Source of all values: a machine-learned model estimating the named method's output, not calculations or measurements. Some random noise has been added.

For Bi substituting for As as a nearest neighbour of S occupying one As site in BAs (F-43m) (remark: all defects neutral), the pair binding energy expected from ML-predicted HSE06 is about 0.46 eV.
Within the ML-predicted HSE06 approximation, the defect binding energy (pair and separate parts all uncharged, positive means bound) for a pair of adjacent defects in zinc-blende ZnSe comprising an interstitial B atom and C on the Zn sublattice takes the value about 3.8 eV.
Our ML-predicted HSE06 estimate of the neutral-pair binding energy (positive when the pair is more stable than its separate neutral parts) for an empty W lattice site paired with one P atom in place of a host Se atom at nearest-neighbour distance in monolayer WSe2 is about 0.66 eV.
The ML-predicted HSE06 result for the pair binding energy of the Ti interstitial and an extra F atom between lattice sites side by side in 4H-SiC (remark: all defects neutral) is 3.3 eV.
For an extra Na atom between lattice sites in the first coordination shell of a single N atom replacing O in Sc2O3, the binding energy (cost of moving the two defects far apart, all species neutral) expected from ML-predicted HSE06 is 3.72 eV.
